Estimates from a network trained on simulations (not first-principles results)

1. NaAcI4 in C2/m, No. 12: ML-r²SCAN+rVV10 valence-band separation E_v1 − E_v2 0.155 eV
2. Cr2OsC in P63/mmc: ML-DFT (r2SCAN) interband part of Im ε(ω) at a photon energy of 1 eV 53.3
3. ZrIr8Rh4 in Immm, No. 71: ML-DFT (r2SCAN) resistivity–mean free path product (ρλ) 8.7 ×10⁻¹⁶ Ω m²
4. Rb2In2P2S9 in Pmn21: ML-r²SCAN+rVV10 shifted to the HSE06 gap 589 nm birefringence 0.076